Machine-learning estimates, not calculations

Formula  Space group  Case  Functional  Remark  Charge transition level (+3/-1) below the conduction band minimum [eV]
monoclinic HfO2  P21/c  silicon in place of one hafnium atom beside phosphorus on the oxygen site  ML-HSE06  shallow levels aren't counted  2.94